All results below come from a machine-learned surrogate that estimates what the named method would give; none is a calculation or measurement. Some random noise has been added.

We consider the Ag_i defect at the junction of Sr (fcc) and Si(001) (remark: an idealized interface), for which the estimated r2SCAN dopant segregation energy (best interface site relative to the semiconductor interior, negative if the interface is preferred) is -3.19 eV.
Estimated HSE06 neutral-pair binding energy for Si with the Sb_Si substitutional defect sitting right next to a single Ti interstitial: 0.42 eV.
We consider the nearest-neighbour configuration of Ni on the La sublattice and a single Mo atom replacing La in La2O3, for which the estimated HSE06 defect binding energy (pair and separate parts all uncharged, positive means bound) is about 0.9 eV.
The value we adopt for the estimated HSE06 neutral-state binding energy of an interstitial Na atom with a vacant Sb site as its nearest neighbour in zinc-blende GaSb is 1.2 eV.
The short answer is that the estimated r2SCAN+rVV10 relaxed work of separation (impurity left on the energetically preferred surface) for fluorite-type CoSi2(111) coated with Bi(0001), with Al at an areal density of 13.9 nm^-2 at the boundary (remark: this method has passed no lab check, and failed one on pairs that react) is 1.1 J/m².
Density functional theory with estimated HSE06 puts the interstitial trapping energy for interstitial N held at the P4V cluster in germanium (remark: all defects neutral) at 1.7 eV.
Estimated HSE06 neutral-interstitial binding energy for germanium containing an interstitial Hf atom attached to a vacancy whose nearest neighbours include one C: 5.0 eV.
Going by estimated HSE06, the binding energy (separated minus paired, all defects neutral) for a complex of W at an interstitial site and the Au interstitial at nearest-neighbour separation in C should be 3.21 eV.
If you need the energy of segregation (dopant at the optimal interface site minus dopant in the semiconductor) for a single Zr interstitial at the boundary between Si(110) and a film of V3Si (remark: an idealized interface), estimated r2SCAN gives about -2.4 eV.
Using estimated r2SCAN+rVV10, we find that the interfacial work of separation for the Au(111)-on-CoSi(110) (FeSi structure) interface carrying 2.5e14 N atoms per square centimetre (remark: this method has passed no lab check, and failed one on pairs that react) is 2.0 J/m².
In estimated HSE06, the binding energy of the added interstitial associated with Zr at an interstitial site attached to the Sn4V complex in Ge (Fd-3m) (remark: all defects neutral) is about 1.9 eV.
The short answer is that the estimated HSE06 interstitial detachment energy (cost of moving the added interstitial far from the cluster, all species neutral) for a single Co interstitial held at a complex of one vacancy and two Si on adjoining lattice sites in germanium is 3.9 eV.
